Neural-network predictions for materials that may not exist (not simulated directly):

According to ML-r2SCAN with HSE06's shift, glassy Si13Sb47S40 (at.%) (remark: a learned potential made the glass; this method failed a lab check) has a predicted Tauc gap of 0.69 eV.
At the ML-r2SCAN with HSE06's shift level, glassy (SiO2)0.53(ZrO2)0.29(BaO)0.18 (remark: a learned potential made the glass; this method failed a lab check) shows a predicted Tauc gap of 5.77 eV.
At the ML-r2SCAN with HSE06's shift level, glassy (TiO2)0.69(Sc2O3)0.19(SiO2)0.119 (remark: a learned potential made the glass; this method failed a lab check) shows a predicted Tauc gap of 4.24 eV.
According to ML-r2SCAN with HSE06's shift, glassy (SnO2)0.43(SiO2)0.407(In2O3)0.163 (remark: a learned potential made the glass; this method failed a lab check) has a predicted Tauc gap of 3.10 eV.